MgAl2O4(001) (spinel structure)–Pt(001) interface / ML-r²SCAN+rVV10 with HSE06 band edges / n-type Schottky barrier height 3.98 eV